Rough figures, taken from calculations and perturbed at random.

The short answer is that the approximate HSE06 + SOC valence band lineup (GaP measured from AlAs₀.₁₂₅P₀.₈₇₅) for the GaP/AlAs₀.₁₂₅P₀.₈₇₅ heterojunction on GaP(001) is 0.38 eV.
The predicted ε(2+/1+) − E_v for a substitutional chlorine impurity at the carbon site neighboring an interstitial fluorine atom (Cl_C–Fᵢ) in 4H-SiC, using approximate r2SCAN, is 1.47 eV.
In the approximate HSE06 description of a substitutional aluminum impurity at the zirconium site neighboring an interstitial fluorine atom (Al_Zr–Fᵢ) in monoclinic ZrO₂ (remark: Al_Zr–F_i(0) can rearrange into a lower defect; Al_Zr–F_i can rearrange into a lower defect; the host may rearrange around F_i(0); F_i can rearrange into a lower defect), the E_bind for neutral pair from neutral constituents (energy cost of separating the pair) is 1.60 eV.
Within approximate r2SCAN+rVV10 with HSE06 band edges, the barrier height Φ_Bp for orthorhombic Pt₂Ge₃ (100) on hexagonal CdS (101̄0) (remark: this method failed a lab check: a barrier's change between two metals on one substrate) comes to about 1.4 eV.
Note that the approximate HSE06 E_bind for E_F = E_v + E_g/2 (energy cost of separating the pair) for Bi on Ge's site next to Sn on Ge's site in diamond-cubic Ge (Fd-3m) is about -0.06 eV.
